- melilite-type Sm2Be2GeO7: ML-r2SCAN meta-GGA maximum shear piezoelectric coefficient d 2.77 pC/N
- Sc3SbTe6 (No. 11): ML-r2SCAN+rVV10 predicted V(dE_g/dV) 1.10 eV
- NbTaMnCu (No. 99): ML-r2SCAN meta-GGA imaginary dielectric function ε_2 (interband only) at 1.5 eV 31.9
- BaPd4F6 (No. 187): ML-r2SCAN meta-GGA −ε_1/ε_2 at 633 nm 0.02
- Mn3CoC2 (No. 36): ML-r2SCAN meta-GGA magnetic polarization J 1.497 T
- YMnIr4Sn2 (No. 141): ML-r2SCAN meta-GGA electronic DOS at the Fermi energy 0.315 per eV per atom
- AgCrTiSe4 (Ima2): ML-r2SCAN shifted to the HSE06 gap predicted offset of the absorption onset above the band gap 0.100 eV
- CaPd12B6 (R-3m): ML-r2SCAN meta-GGA absorptance averaged over the solar spectrum in the opaque limit 42.8 %
- CaSc2SiO6 (No. 9): ML-r2SCAN+SOC valence-band spin-splitting energy 0.05 meV
- CeCrOSe2 (C2/m): ML-r2SCAN meta-GGA bare conduction-electron plasma energy E_p 1.03 eV
- Cr3CN (No. 63): ML-r2SCAN meta-GGA lowest plasmon frequency 13.0 eV
- Ba5CrN5 (No. 5): ML-r2SCAN meta-GGA vibrational Helmholtz energy A_vib at 298 K -2 meV per atom
- PtPdSn2 (No. 164): ML-r2SCAN meta-GGA imaginary dielectric function ε_2 (interband only) at 3 eV 9.9
- LaCoSO6 (No. 15): ML-HSE06 hybrid DFT reflectance in the transparent region below the gap 0.111
- NaF2 (No. 64): ML-r2SCAN shifted to the HSE06 gap direct absorption edge (α = 10 μm⁻¹) 4.28 eV
- H8Pb8I7BrO8 (P1): ML-HSE06 hybrid DFT predicted lowest direct bandgap including spin-orbit interaction 2.81 eV
- Mn6H14V4O8S2 (No. 9): ML-r2SCAN+rVV10 c-axis hole mass m_h,c 6.4 m_0
- Ge2As2TeS4 (No. 164): ML-HSE06+D3 predicted direct gap E_g^dir 0.93 eV
- Mg5Ti2Co19Pd2 (No. 12): ML-r2SCAN meta-GGA C_abs/V of a small sphere in water (400–700 nm) 14.5 μm²/μm³
- Ni5Pd10Se4S2 (No. 127): ML-r2SCAN+rVV10 elastic stiffness constant C12 108 GPa
- AgGaAs2 (No. 122): ML-r2SCAN meta-GGA lowest plasmon frequency 15.0 eV
- ScMg5In2 (No. 38): ML-r2SCAN meta-GGA imaginary dielectric function ε_2 (interband only) at 0.5 eV 82
- CaPdGaSn (No. 160): ML-r2SCAN meta-GGA reflectance (λ = 650 nm) 56.9 %
- Ga16H15N3 (No. 2): ML-HSE06 hybrid DFT predicted direct gap E_g^dir 2.24 eV
- NaVCl6 (C2): ML-r2SCAN+U+rVV10 density of states effective mass for electrons 5.2 m_0
- Ac2Fe3Sn4 (Cmcm): ML-r2SCAN meta-GGA E_coh per atom 4.08 eV per atom
- Sr3Ca9Sn3GeO20 (No. 79): ML-r2SCAN shifted to the HSE06 gap refractive index perpendicular to the c axis at 589 nm 1.87
- Ti2SiGeO8 (No. 4): ML-r2SCAN+rVV10 and r2SCAN E_b (electron polaron) 326 meV
- Y3Ag4Sr4 (No. 12): ML-r2SCAN meta-GGA imaginary dielectric function ε_2 (interband only) at 0.5 eV 74
- MoPt2Zn2 (No. 65): ML-r2SCAN meta-GGA ρλ 11.7 ×10⁻¹⁶ Ω m²
- Ca2Zn3IrGe4 (No. 115): ML-r2SCAN meta-GGA imaginary dielectric function ε_2 (interband only) at 3 eV 13.2
- NpHSe2 (No. 160): ML-r2SCAN+rVV10 predicted lowest direct bandgap including spin-orbit interaction 0.78 eV